{"formula": "amorphous Sb45Te39Se16", "xc": "ML-r2SCAN+rVV10", "remark": "a learned potential made the glass", "density ρ [g/cm³]": 5.7}